Values estimated by a neural network for materials that may not exist.

Calculations on Nb₂TaMnSe₆ (space group No. 164) with ML-r2SCAN+rVV10 yield an enthalpy of formation of -0.94 eV per atom.
Calculations on the Ca₂N/single-layer SnSe junction with ML-r2SCAN+rVV10 yield a work per unit area to rigidly separate the interface of 2.29 J m⁻².
Calculations on interstitial Hf (Hfᵢ) in Ti₂HfO₆ (space group No. 136) (in the growth environment that most promotes this defect) with ML-r2SCAN with HSE06 band edges (remark: further charges may be stable) yield a formation energy for E_F in the middle of the band gap of -2.00 eV.
With an ML model of the study of adsorption in HSE06 (starting from r2SCAN's structures), we obtain for VFeAsO₆(110) (space group No. 102) an E_ads(H) from HSE06 of -1.40 eV.